| crystal | theory | valence offset (film less substrate) [eV] |
|---|---|---|
| Pmn21 Cu3AsS4(010) on R-3m Bi2Se3(0001) | ML-r2SCAN+rVV10 with HSE06 band edges | 0.22 |
| P-3m1 ZrS2(0001) on F-43m GaSb(100) | ML-r2SCAN+rVV10 with HSE06 band edges | -1.47 |
| tetragonal barium titanate (110) with a Bi$_{2}$OS$_{2}$ (001) overlayer, coincidence cell 2 | ML-r2SCAN+rVV10 with HSE06 band edges | 1.99 |
| copper gallium diselenide (101) with an yttrium fluoride (010) overlayer, coincidence cell 2 | ML-r2SCAN+rVV10 with HSE06 band edges | -5.58 |
| Sr$_{2}$Sn (001) with an aluminum arsenide (100) overlayer | ML-r2SCAN+rVV10 with HSE06 band edges | -1.14 |
| Na$_{2}$HgO$_{2}$ (001) with a calcium molybdate (112) overlayer, coincidence cell 2 | ML-r2SCAN+rVV10 with HSE06 band edges | -2.55 |
| P42/mnm NiF2(101) on P63/mmc WS2(0001) | ML-r2SCAN+rVV10 with HSE06 band edges | -3.03 |
| cubic lanthanum aluminate (110) with a strontium sulfide (100) overlayer | ML-r2SCAN+rVV10 with HSE06 band edges | 1.74 |